Estimated by a model fitted to DFT

With ML-HSE06, we obtain for the 1NN complex of a single O atom replacing Hf with W at a site normally held by Hf in monoclinic HfO2 a pair binding energy at total charge 0 of 1.16 eV.
With surrogate HSE06, we obtain for a Ga vacancy beside a Se atom occupying an As site in zinc-blende GaAs a binding energy (positive if they attract) (between neutral defects) of 2.01 eV.